Learned estimates of DFT results for known or invented materials:

We ran ML-DFT (r2SCAN) on the Cu_Be–Be_Cu double antisite in Cu2BeSiSe4 (#31) (charge: 0) and found that its energy to exchange two nearby atoms is 0.11 eV. We ran ML-hybrid DFT (HSE06) on the (010) facet of Ba3VAs3O (#62) (from the bulk band edges) and found that its ionization potential is 3.26 eV. We ran ML-r2SCAN+rVV10 on Rb2Zn3SnAs4 (#21) (temperature: 300) and found that its mean lattice thermal conductivity with one isotope of each element at 300 K by the Boltzmann equation in r2SCAN is 1.40 W/(m K). We ran ML-HSE06 with spin–orbit coupling on GaAs/In0.0625Al0.5625Ga0.375As0.375Sb0.625 on InP(110) (remark: this method failed a lab check) and found that its electron barrier from the first layer into the second is 0.85 eV.